This document contains no calculations or measurements, only machine-learned estimates of what each named method would give. Some random noise has been added.

Entry for a B–In defect pair (B_Si–In_Ge) in zinc-blende GeSi (compositionally ordered alloy): ML-HSE association energy for neutral defects (> 0 is attractive) = 0.3 eV.
Q: What is the ML-HSE binding energy E$_{b}$ (neutral pair from neutral constituents, positive = bound) for the tantalum-magnesium pair ($\mathrm{Ta_{i}}$–$\mathrm{Mg_{Ti}}$) in rutile TiO$_{2}$ (No. 136)? A: 5.57 eV.
The ML-r²SCAN prediction for the interfacial dopant segregation energy of a single Mo interstitial at the boundary between Si(001) and a film of NbCr2 (remark: an idealized interface) is -3.5 eV.
Going by ML-r2SCAN+rVV10, the work of separation (relaxed separated slabs minus the joined interface, per unit area, with the impurity on its preferred side) for the Au(111)/V-terminated SrVO3(001) (cubic perovskite structure) junction incorporating a sheet density of 8.0e14 Mn atoms per cm² (remark: this method has passed no lab check, and failed one on pairs that react) should be 2.5 J/m^2.
Going by ML-r²SCAN, the interface segregation energy (referenced to the dopant inside the semiconductor, negative if the best interface site attracts it) for B at an interstitial site sitting between the PtGe film and the Si(111) surface (remark: an idealized interface) should be about -2.1 eV.
The short answer is that the ML-HSE E_bind (neutral defects, positive means attraction) for the complex formed by sulfur on a lattice site and strontium on a lattice site (S(Ge)–Sr(Ge)) in Ge is 2.92 eV.
The ML-HSE data give the Eb for neutral pair from neutral constituents (positive means attraction) for the N-La pair (N_Ge–La_Ge) in zinc-blende Si₀.₅Ge₀.₅ (modeled as an ordered alloy) as 2.5 eV.
This section concerns an interface holding Cl at 7.0 atoms per nm² between TiN(001) and HfC(001) (rock salt structure) (remark: not checked against measurements), whose relaxed work of separation in ML-r²SCAN is 0.6 J/m^2.
At the ML-HSE level, the complex binding energy (neutral pair from neutral constituents, > 0 is attractive) for the silicon vacancy adjacent to a calcium atom occupying a germanium lattice site (VSi–CaGe) in zincblende SiGe (#216, chemically ordered alloy) is 3.4 eV.
Property: binding energy (positive if they attract) (between neutral defects); system: the Sb-Sb pair (Sb$_{N}$–Sb$_{N}$) in h-boron nitride; ML-HSE value: 0.91 eV.
Density functional theory with ML-HSE puts the capture energy (drop in energy on adding one neutral interstitial to the neutral cluster) for a single Mn interstitial held at the Mg3V complex in diamond cubic Si (Fd-3m) at about 2.8 eV.
Within ML-HSE, the complex binding energy (sum of the two neutral formation energies minus that of the neutral pair) for the 1NN complex of the Au adatom with Ta substituting for Mo in MoS2 monolayer comes to about 0.6 eV.
The relaxed interfacial work of separation for Nb(110)/HfSiO4(101) (zircon structure) with 13.2 H atoms per square nanometre between film and substrate (remark: this method failed a lab check: a work of adhesion's change between two substrates), according to ML-r2SCAN+rVV10, is 1.1 J/m^2.
At the ML-HSE level, the binding energy (positive if they attract) (between neutral defects) for a F_i-Pt_i pair in BN (F-43m) is about 5.4 eV.
The relaxed work of separation (cost per unit area of detaching the film, with the impurity on the more favourable face) that ML-r2SCAN+rVV10 assigns to In(101) bonded to Al-terminated Ta2AlC(0001) (211 MAX structure) with Cr impurities at 2.0e14 cm⁻² in between (remark: this method has passed no lab check, and failed one on pairs that react) is 1.80 J/m^2.
